Calculated results with some random noise added

| Formula | Symmetry | Case | Functional | Remark | (1+/0) defect level above the top of the valence band [eV] |
|---|---|---|---|---|---|
| polar orthorhombic HfO2 | Pca21, no. 29 | point defect Lu_Hf | approximate HSE06 | the host may rearrange around Lu_Hf(+1) | 0.51 |